Estimates from a network trained on simulations for known or invented materials (not calculations).

We ran ML-r2SCAN on RbAs3O8 (space group I41) and found that its electronic permittivity is 3.00.
When In2O2(TeO3) (space group P2) is calculated with ML-HSE06, the electronic permittivity is 4.08.
When monoclinic Cd2Zr3O8 (space group C2/m, monoclinic) is calculated with ML-r2SCAN, the electronic permittivity is 4.20.
When tetragonal Ba3NiON2 (space group P4/mmm, tetragonal) is calculated with ML-r²SCAN and PBEsol+U, the electronic permittivity is 6.82.
When orthorhombic Sm2SiO4Te (space group Pbcm, orthorhombic) is calculated with ML-r²SCAN and HSE06, the electronic permittivity is 5.09.
When hexagonal Al2In4Te6S (space group P63mc, hexagonal) is calculated with ML-r²SCAN+rVV10 and PBEsol, the electronic permittivity is 8.9.
When Ag2SiO3 (space group C2/c) is calculated with ML-HSE06, the electronic permittivity is 3.78.
When rhombohedral BaNi2(AsO4)2 (space group R-3, rhombohedral) is calculated with ML-r²SCAN+U and HSE06, the electronic permittivity is 3.34.
We ran ML-HSE06 on monoclinic LiB4H7O2 (space group C2/c, monoclinic) and found that its electronic permittivity is 2.39.
When HgPC3N5 (space group I-42d) is calculated with ML-r2SCAN, the electronic permittivity by r2SCAN is 3.48.
We ran ML-r²SCAN+U and HSE06 on orthorhombic KFeSi4O10 (space group P21212, orthorhombic) and found that its electronic permittivity is 2.39.
We ran ML-r2SCAN on rhombohedral HgBa2O3 (space group R-3m, rhombohedral) and found that its electronic permittivity is 3.79.
When Cs2K2CaCd3Sb4 (space group P-1) is calculated with ML-r2SCAN, the electronic permittivity by r2SCAN is 8.3.
We ran ML-r²SCAN+U and HSE06 on orthorhombic CaNi2F6 (space group Pmmn, orthorhombic) and found that its electronic permittivity is 2.24.
We ran ML-r²SCAN and HSE06 on hexagonal Gd3ZnAlS7 (space group P63, hexagonal) and found that its electronic permittivity is 6.05.
When tetragonal SrMgO2 (space group P4/nmm, tetragonal) is calculated with ML-r2SCAN, the electronic permittivity is 3.35.
When monoclinic PbSc2SnS6 (space group C2/m, monoclinic) is calculated with ML-r2SCAN, the electronic permittivity by r2SCAN is 7.73.
When rhombohedral CuBe3GaO5 (space group R3m, rhombohedral) is calculated with ML-HSE06, the electronic permittivity is 3.84.
When SrBi2Ta2O9 (space group Cmc21) is calculated with ML-HSE06, the electronic permittivity is 4.79.
We ran ML-r2SCAN on tetragonal Dy2O2S (space group I4/mmm, tetragonal) and found that its electronic permittivity by r2SCAN is 5.09.
We ran ML-r2SCAN on tetragonal AcHO (space group P4/nmm, tetragonal) and found that its electronic permittivity is 4.29.
When triclinic SiAuI4Cl (space group P-1, triclinic) is calculated with ML-r2SCAN, the electronic permittivity by r2SCAN is 3.93.
When cubic LiBa4Bi3O12 (space group Im-3m, cubic) is calculated with ML-HSE06, the electronic permittivity is 4.42.
We ran ML-r2SCAN on trigonal SrB2O3F2 (space group P31m, trigonal) and found that its electronic permittivity is 2.54.
When PoSe2 (space group R-3m) is calculated with ML-HSE06, on the structure from r²SCAN+D4, the electronic permittivity in HSE06 is 15.1.
We ran ML-HSE06 on trigonal Co2Cr3O8 (space group P32, trigonal) and found that its electronic permittivity is 6.94.
We ran ML-r2SCAN on triclinic CoSc4AlNb6O24 (space group P-1, triclinic) and found that its electronic permittivity is 5.50.
When Rb4Fe2Te5 (space group P-1) is calculated with ML-r²SCAN+rVV10 and HSE06, the electronic permittivity is 5.41.
When triclinic Ca2V7Cu8Mo2WO38 (space group P1, triclinic) is calculated with ML-HSE06, the electronic permittivity is 4.70.
We ran ML-r2SCAN on NaZnGaF6 (space group P-31c) and found that its electronic permittivity by r2SCAN is 2.05.
When orthorhombic Sr2Al6O11 (space group Pnnm, orthorhombic) is calculated with ML-HSE06, the electronic permittivity is 2.80.
When rhombohedral Li5NCl2 (space group R-3m, rhombohedral) is calculated with ML-HSE06, the electronic permittivity is 3.33.